Approximate values: calculated results with some random noise added.

Entry for Ge in place of Ga or In at the interface of In0.25Ga0.75As on GaAs(001) (1.56×10¹⁴ per cm²): approximate HSE06 segregation energy (from the interior of In0.25Ga0.75As) = 0.0 eV.
If approximate HSE06 is used for the complex formed by a La atom occupying a Hf lattice site and an Al atom occupying a Hf lattice site in o-HfO2 (Pca2_1) (remark: the host may rearrange around Al_Hf–La_Hf(0)), the resulting binding energy (positive if they attract) (between neutral defects) is 1.29 eV.
Estimated energy relative to the main interface site (in place of Ga, in the interior of In0.5Ga0.5As) for manganese sitting on gallium or indium sites where the In0.5Ga0.5As layer meets the underlying InP(001) (incorporated dose: 1.43x10^14 at/cm2) (approximate r2SCAN): about 0.0 eV.
Going by approximate r2SCAN+rVV10 with HSE06 band edges, the valence offset (film less substrate) for the cubic Li2S(110)/HfO2(110) [Pca2_1] heterojunction should be about 1.2 eV.
Going by approximate r2SCAN, the top of the highest hop in which the guest moves for vacancy-assisted diffusion of substitutional N on O sites in LaAlO3 (R-3c, rhombohedral, q = +1) should be about 1.10 eV.
For a system consisting of a C-vacancy complex in diamond cubic Si, the approximate HSE06 transition level below conduction band (-1/-2) is about 0.49 eV.
[approximate HSE06] The binding energy (positive if they attract) (C_Ga(+1) + v_Ga(0) → C_Ga–v_Ga(+1)) for the complex formed by a Ga vacancy and a C atom occupying a Ga lattice site in wurtzite GaN (P6_3mc) is about 1.29 eV.
With approximate HSE06+SOC, the segregation energy from the bulk for Ga substituting for Si in plane 3 (site 1, 4 Si neighbors) at the a-Ti0.33Si0.67/Si interface, sample 2 is about -0.6 eV.
For vacancy-assisted diffusion of substitutional F on O sites in GeO2 (P3_121, α-quartz, q = +3) (remark: The guest and the vacancy have formal charges of one sign, so they may repel, and be kept together only by the definition; In r2SCAN a form with the empty site further from the guest, or the host further rearranged, lies up to 0.2 eV below the lowest compact form), the approximate r2SCAN migration barrier (along [0 0 1]) is about 2.31 eV.
In approximate HSE06, the transition level below conduction band (+2/0) associated with Al on Si's site next to F on C's site in 4H-SiC (P63mc) is 1.09 eV.
The approximate r2SCAN prediction for the top of the highest hop in which the guest moves of vacancy-assisted diffusion of substitutional C on O sites in MgO (Fm-3m, rock-salt, q = 0, unpaired electrons: 2) (remark: If the spin changes on the way, to 0 unpaired electrons, the barrier in r2SCAN could be as low as 3.45 eV; If the spin changes on the way, to 0 unpaired electrons, the barrier in HSE06 could be as low as 3.22 eV) is about 3.43 eV.
Going by approximate r2SCAN, the binding energy (positive if they attract) (Cl_S(0) + Nb_Mo(-1) → Cl_S–Nb_Mo(-1)) for the complex formed by a Nb atom occupying a Mo lattice site and a Cl atom occupying a S lattice site in 2H-MoS2 (P6_3/mmc) should be about 0.31 eV.
The short answer is that the approximate r2SCAN transition level above valence band (+1/0) for Te on As's site next to a vacancy of Al in zinc-blende AlAs (F-43m) is -0.4 eV.
The approximate r2SCAN value of the migration barrier (in all three dimensions) for diffusion of interstitial Mn in GaSb (F-43m, zinc-blende, q = +2, unpaired electrons: 5) is about 0.16 eV.
The value we adopt for the approximate r2SCAN (VASP, unrelaxed) shift of the electron barrier of the phosphorus interstitial at site 2 (1 Ti and 4 Si neighbours) in an amorphous Ti0.50Si0.50 contact layer on silicon (sample 1) is about 0.04 eV.
Evaluating the transition level below conduction band (0/-1) for the complex formed by a Ga vacancy and a Be atom occupying a Ga lattice site in CuAu-I ordered InGaAs2 (P-4m2, alloy with ordered site occupancy) (remark: Be_Ga–v_Ga(0) can rearrange into a lower defect; the host may rearrange around Be_Ga–v_Ga(0); Be_Ga–v_Ga(-1) can rearrange into a lower defect; Be_Ga–v_Ga can rearrange into a lower defect) with approximate HSE06 gives 0.70 eV.
